Estimates, from a fitted model

# ML-estimated Debye temperature [kelvins]; ML-estimated formation enthalpy per atom [eV/atom]; ML-estimated temperature of fusion [kelvins]; ML-estimated atomic volume [Å³]; ML-estimated thermal conductivity [W/(m K)]
CsNi3Co4O12: 380, -1.23, 1542, 12.14, 4.9
Ti4Pt2O: 318, -1.42, 1950, 14.06, 2.7
Pt3Bi4O2: 179, -0.56, 1148, 20.2, 12
Sr2CdSO6: 361, -2.42, 1621, 13.50, 1.9
Mn2.15Ir5B0.5Si1.5: 301, -0.48, 1783, 13.33, 9
ZnGa0.37Al1.63O4 [Fd-3m]: 703, -2.90, 2131, 9.60, 9
Tm0.7Sc0.3MnSi: 377, -0.66, 1710, 17.32, 3.3
Mo3O: 382, -0.54, 1858, 13.30, 15